Neural-network predictions for real and hypothetical materials (not first-principles results).

We ran ML-r²SCAN+rVV10 on Ag2Sb2Ge3P6 (P21/m) and found that its estimated bandgap is 0.2 eV.